Predictions of a model fitted to DFT for possibly hypothetical materials (not first-principles results).

When orthorhombic HgIn2Te4 in P212121, No. 19 is calculated with ML-DFT-r2SCAN, the electronic permittivity by r2SCAN is 10.0.
When a film of Ru4Si3(001) [Pnma] on CuInSe2(101) [I-42d] is calculated with ML-r2SCAN+rVV10 (remark: this method failed a lab check), the work of separation is 1.74 J/m².
We ran ML-DFT-r2SCAN on Y6C3Te in P21/m and found that its phonon-limited resistivity at 300 K is 139 μΩ cm.
When a Zn0.3125Cd0.6875S0.25Se0.5625Te0.1875/In0.125Al0.625Ga0.25As0.5Sb0.5 heterostructure, (001) orientation, at the in-plane lattice constant of GaAs is calculated with ML-HSE06+SOC (remark: this method failed a lab check), the electron barrier from the first layer into the second is 0.68 eV.
When rhombohedral Li8O24Sb7Ta in R3, No. 146 is calculated with ML-DFT-r2SCAN (remark: without LO-TO splitting), the top optical phonon is 831 cm-1.
We ran ML-DFT-r2SCAN on phosphorus titanium silicon aluminum oxide glass (Ti/(P+Ti+Si+Al) = 0.19, Si/(P+Ti+Si+Al) = 0.19, Al/(P+Ti+Si+Al) = 0.07) (remark: a learned potential made the glass) and found that its static dielectric constant is 6.62.
We ran ML-DFT-HSE06 on C at the O position in hexagonal AgAl2CuO4 in P-6m2, No. 187 (remark: further charges may be stable) and found that its transition level above valence band (+1/0) is 0.27 eV.
We ran ML-DFT-HSE06 on Ac5Al3Zn3Si3N14 in P-1 and found that its estimated band gap is 3.22 eV.
We ran ML-PBEsol+SOC on La6Fe9Sn11Au4 in C2/m and found that its phonon-limited resistivity at 300 K is 128 μΩ cm.
When orthorhombic AuCuS4Sc2 (130) in Pmc21, No. 26 is calculated with ML-DFT-r2SCAN, the ionization energy is 5.52 eV.
We ran ML-r2SCAN with HSE06 band edges on C at the As position in tetragonal As2GeZn in I-42d, No. 122 (remark: further charges may be stable) and found that its transition level above valence band (0/-1) is 0.01 eV.
We ran ML-r2SCAN+rVV10 with HSE06 band edges on CoSi2(110)/single-layer SnSe (remark: this method failed a lab check) and found that its electron barrier is 0.90 eV.
We ran ML-r2SCAN+rVV10 on cubic Br6Cs2Hf in Fm-3m, No. 225 and found that its bulk modulus is 15.2 GPa.
We ran ML-r2SCAN+rVV10 on Pd(001) on Nb2O5(111) (B-type pentoxide structure) (remark: this method failed a lab check) and found that its work of separation is 1.11 J/m².
We ran ML-DFT-HSE06 on monoclinic Ba2BrGdO3 in P21/c, No. 14 and found that its electronic permittivity is 3.58.
When Nb2WRuAu2 in P4mm is calculated with ML-DFT-r2SCAN, the shear modulus is 61 GPa.
We ran ML-r2SCAN+D3 on As-Te-Se glass (32 at.% Te and 5 at.% Se, balance As) (remark: a learned potential made the glass) and found that its estimated gap without tail states is 1.12 eV.
When the (10-10) surface of CaY5In3 in P63/mcm is calculated with ML-DFT-r2SCAN, the work function is 3.61 eV.
When tetragonal C2ORb2 in P4122, No. 91 (temperature: 300) is calculated with ML-DFT-r2SCAN, the mean lattice thermal conductivity with one isotope of each element at 300 K by the Boltzmann equation in r2SCAN is 0.92 W/(m K).
When Zn2SiTe4 in I-4 is calculated with ML-DFT-r2SCAN, the bulk modulus is 36.2 GPa.
When a TiN(001)/HfO2(001) (baddeleyite type) stack is calculated with ML-r2SCAN+rVV10 (remark: this method failed a lab check), the work of separation is 1.40 J/m².
We ran ML-DFT-r2SCAN on tetragonal Be2CaGe2 (112) in P4/nmm, No. 129 and found that its work function is 3.99 eV.
When triclinic Pb4SSe3 in P-1, No. 2 is calculated with ML-r2SCAN+rVV10, the bulk modulus is 41.7 GPa.
When Te-Zr-O glass (cation ratio Te:Zr = 88:12) is calculated with ML-r2SCAN+rVV10 (remark: a learned potential made the glass), the Young's modulus is 48.4 GPa.
When triclinic C9H9Br3 (101) in P-1, No. 2 is calculated with ML-r2SCAN+rVV10, the ionization energy is 6.10 eV.
When Cu3Se2 on ZnO(0001) is calculated with ML-DFT-r2SCAN, the interface energy is 1.02 J/m².
We ran ML-r2SCANh on triclinic Cs2O2Sr in P-1, No. 2 and found that its static permittivity is 10.7.
When the (11-26) surface of Li2LaGa2Ge2 in R-3m is calculated with ML-DFT-r2SCAN, the surface energy is 0.75 J/m2.
We ran ML-DFT-r2SCAN on monoclinic C2NbZr (11-1) in C2/m, No. 12 and found that its work function is 3.26 eV.
We ran ML-DFT-r2SCAN on HGaTeS in Cc and found that its mean lattice thermal conductivity with one isotope of each element at 300 K by the Boltzmann equation in r2SCAN is 3.6 W/(m K).
When the (110) surface of SrTa3O4 in Ama2 is calculated with ML-DFT-r2SCAN, the work function is 2.99 eV.
When an amorphous SiO2/HfO2 gate stack with 75% Sr–25% Nb oxide dipole layer is calculated with ML-DFT-r2SCAN (remark: a learned potential made the glass; this method failed a lab check; the HfO2 is largely crystalline), the threshold shift is -0.963 V.